Estimated by a model fitted to DFT

surrogate r2SCAN+rVV10 run on R-3m RbLaO2(0001) on P21/c Ba2Bi2O5(011) finished: work of separation = 0.27 J/m²
surrogate r2SCAN+rVV10 run on PaIr3 (100) (Pm-3m) on a WB (001) (I4_1/amd) substrate finished: work of separation = 4.94 J/m²
surrogate r2SCAN+rVV10 run on NbN (100) (Fm-3m) on a ZnIn2Se4 (001) (I-4) substrate (remark: this method failed a lab check: work of separation) finished: work of separation = 1.07 J/m²
surrogate r2SCAN+rVV10 run on LuPd (100) (Pm-3m) on a NiSb (0001) (P6_3/mmc) substrate finished: work of separation = 3.92 J/m²
surrogate r2SCAN+rVV10 run on I4/mmm MoSi2(001) on I4/mcm Ta2Si(211) finished: work of separation = 3.71 J/m²
surrogate r2SCAN+rVV10 run on YIr2 (110) (Fd-3m) on a PrMg2 (111) (Fd-3m) substrate finished: work of separation = 3.5 J/m²
surrogate r2SCAN+rVV10 run on Ir (111)/MnP-structured PtSi (111) stack (remark: this method has passed no lab check, and failed one on pairs that react) finished: work of separation = 3.63 J/m²
surrogate r2SCAN+rVV10 run on P-3m1 Ti2O(01-11) on Cmcm NbB(010) finished: work of separation = 3.42 J/m²
surrogate r2SCAN+rVV10 run on ThSe2 (101) (Pnma) on a CuInTe2 (110) (I-42d) substrate finished: work of separation = 0.53 J/m²
surrogate r2SCAN+rVV10 run on Zn2V2O7 (110) (C2/m) on a Ca2ZnN2 (110) (I4/mmm) substrate finished: work of separation = 1.07 J/m²
surrogate r2SCAN+rVV10 run on AgCd2GaS4 (100) (Pmn2_1) on a BeS (110) (F-43m) substrate finished: work of separation = 0.35 J/m²
surrogate r2SCAN+rVV10 run on TiSi2 (010) (Cmcm) on a Nb (110) (Im-3m) substrate finished: work of separation = 4.55 J/m²
surrogate r2SCAN+rVV10 run on P63/mmc AuSn(10-11) on Pnma Ir2Si(001) finished: work of separation = 2.56 J/m²
surrogate r2SCAN+rVV10 run on P3121 GeO2(10-11) on R-3c AlF3(10-14) finished: work of separation = 1.12 J/m²
surrogate r2SCAN+rVV10 run on La(111) on TiSi2(001) (C54 structure) (remark: this method has passed no lab check, and failed one on pairs that react) finished: work of separation = 2.55 J/m²
surrogate r2SCAN+rVV10 run on TiIr3 (100) (Pm-3m) on an YB12 (100) (Fm-3m) substrate finished: work of separation = 5.81 J/m²
surrogate r2SCAN+rVV10 run on CaMoO4 (001) (I4_1/a) on a Ca3Ti2O7 (100) (Cmc2_1) substrate finished: work of separation = 1.25 J/m²
surrogate r2SCAN+rVV10 run on Pm-3m TiRu(111) on P63/mmc Os(0001) finished: work of separation = 4.98 J/m²
surrogate r2SCAN+rVV10 run on Sn(100) on AlN(11−20) (wurtzite structure) (remark: this method failed its lab check) finished: work of separation = 0.99 J/m²
surrogate r2SCAN+rVV10 run on R32 Ni3S2(01-12) on Pm-3m HfIr3(110) finished: work of separation = 4.56 J/m²
surrogate r2SCAN+rVV10 run on Na3P (0001) (P6_3/mmc) on a Ge4As2Te7 (0001) (R-3m) substrate finished: work of separation = 0.48 J/m²
surrogate r2SCAN+rVV10 run on P-62m TaN(11-20) on Pm-3m VRh3(110) finished: work of separation = 3.36 J/m²
surrogate r2SCAN+rVV10 run on GaF3 (0001) (R-3c) on a Se (10-10) (P3_121) substrate finished: work of separation = 0.37 J/m²
surrogate r2SCAN+rVV10 run on Al (111)/scheelite-structured LiYF4 (112) stack (remark: this method failed a lab check: a work of adhesion's change between two substrates) finished: work of separation = 0.37 J/m²